At the ML-r²SCAN+rVV10 level, corundum-structured Ga2O3(11−20) with a V(110) overlayer shows an interlayer distance at the interface of 1.10 angstrom.
At the ML-r²SCAN+rVV10 level, F-43m CdS(110)/P-62m Pt2Ge(11-21) shows a minimum interfacial distance of 2.32 angstrom.
According to ML-r2SCAN meta-GGA, NaTl2ScF6 (Fm-3m) has an energy of cohesion of 4.55 eV/atom.
According to ML-r2SCAN meta-GGA, Ho3Al2In8Pd3 (P-1, No. 2) has a reflectivity at 633 nm of 63.2 %.